amorphous Al56Se21Te23 was studied in ML-r2SCAN+rVV10 (remark: a learned potential made the glass), where its density equals 3.91 g/cm³.
Within ML-r2SCAN meta-GGA, amorphous B15Co67Fe6Nb12 (remark: a learned potential made the glass) is found to have a density of 8.47 g/cm³.
amorphous Nb33Ga30Ge22Ti15 oxide was studied in ML-r2SCAN+rVV10 (remark: a learned potential made the glass), where its density equals 4.36 g/cm³.
Within ML-r2SCAN+rVV10, amorphous Ge29Sb32Se39 (remark: a learned potential made the glass) is found to have a density of 5.24 g/cm³.
amorphous Si84Sr16 oxide was studied in ML-r2SCAN+rVV10 (remark: a learned potential made the glass), where its density equals 2.65 g/cm³.
amorphous Ge26S26Se11Te37 was studied in ML-r2SCAN+rVV10 (remark: a learned potential made the glass), where its density equals 4.37 g/cm³.
amorphous Hf69Al31 oxynitride with 11% N was studied in ML-r2SCAN+rVV10 (remark: a learned potential made the glass), where its density equals 8.08 g/cm³.
amorphous Zr0.48Al0.46Ba0.06O1.71 was studied in ML-r2SCAN+rVV10 (remark: a learned potential made the glass), where its density equals 4.56 g/cm³.